tetragonal Au₄CuMo [P4/mmm]
functional: ML-DFT (r2SCAN)
longitudinal sound velocity v_L: 3.7 km s⁻¹

orthorhombic Ga₅Y₃ [Cmcm]
functional: ML-DFT (r2SCAN)
longitudinal sound velocity v_L: 4.7 km s⁻¹

monoclinic Ag₃La₅SnZn [Pm]
functional: ML-DFT (r2SCAN)
longitudinal sound velocity v_L: 3.2 km s⁻¹

tetragonal CIr₂La₄NSc₂ [P4/mmm]
functional: ML-DFT (r2SCAN)
longitudinal sound velocity v_L: 4.3 km s⁻¹

KCo2Se3 [P21/m]
functional: ML-r²SCAN+rVV10
longitudinal sound velocity v_L: 3.0 km s⁻¹

Hf3Ni2Ru3Pt [P4/mmm]
functional: ML-DFT (r2SCAN)
longitudinal sound velocity v_L: 5.0 km s⁻¹

orthorhombic Cd₄DyIr [Pmma]
functional: ML-DFT (r2SCAN)
longitudinal sound velocity v_L: 3.5 km s⁻¹

triclinic Ag₂₄FeP₇Te₃₂ [P1]
functional: ML-r²SCAN+rVV10
longitudinal sound velocity v_L: 2.9 km s⁻¹

monoclinic Ga₄Ni₃Rh [Pm]
functional: ML-DFT (r2SCAN)
longitudinal sound velocity v_L: 5.2 km s⁻¹

tetragonal Ir₄Pt₅Zr [P4/mmm]
functional: ML-DFT (r2SCAN)
longitudinal sound velocity v_L: 4.8 km s⁻¹

tetragonal Ba₄O₁₅Sn₅Zn [P4/mmm]
functional: ML-DFT (r2SCAN)
longitudinal sound velocity v_L: 6.5 km s⁻¹

monoclinic Ge₁₀H₁₂O₄S [P2₁]
functional: ML-r²SCAN+rVV10
longitudinal sound velocity v_L: 2.8 km s⁻¹